Values estimated by a neural network for materials that may not exist

We ran ML-HSE06 on La on Ba's site in BaCaO2 [Pnma] (remark: further charges may be stable) and found that its transition level above valence band (+1/0) is 4.2 eV.

We ran ML-HSE06 on a N interstitial (N_i) in Al2SbN [I-42d, No. 122] (remark: further charges may be stable) and found that its transition level above valence band (+1/0) is 0.5 eV.